Neural-network predictions (not simulated directly):

CaY7Ga16Ge16 (Pmma) by ML-r2SCAN → heat of formation -0.42 eV/atom
InAgP2Se6 in bilayer form by ML-r2SCAN+rVV10 (remark: this method failed a lab check) → ideal work of separation 0.264 J/m2
amorphous Si65Y35 oxynitride with 32% N by an ML model of a learned potential → density 3.65 g cm⁻³
Ba4Sc6CoBi5 (Imm2) by ML-r2SCAN+rVV10 → heat of formation -0.72 eV/atom
Lu3Th (P63/mmc), (20-21) surface by ML-RPBE → N adsorption energy (RPBE) -3.00 eV
monoclinic Mg2S2Cl3(0 0 1) (C2) by ML-r2SCAN → IP 6.50 eV
orthorhombic BiInO3(110) covered by hexagonal NbSe2(0001) by ML-r2SCAN+rVV10 (remark: this method failed a lab check) → work of separation W_sep 0.31 J/m2
monoclinic VAgHgF8 (C2/m) by ML-r2SCAN and HSE06 → optical dielectric constant 3.22
tetragonal NbPdGe(1 1 1) (P4/nmm) by an ML model of the study of adsorption in HSE06+D4 (starting from r2SCAN's structures) → ΔE_ads(CO) at the HSE06-D4 level -1.76 eV
cubic Rb2SnBr6 (Fm-3m) by ML-r2SCAN+rVV10 → incompressibility 16.4 GPa
monoclinic La2O2(SeO4) (C2/c), (0 0 1) slab, from the bulk band edges by ML-HSE06 → IP 6.40 eV
Si0.125Ge0.75Sn0.125/Ge0.6875Si0.3125, (001) orientation, at the in-plane lattice constant of Hf by ML-HSE06 + spin-orbit coupling (remark: this method failed a lab check) → conduction band offset ΔEc (positive if lower in Si0.125Ge0.75Sn0.125) -0.02 eV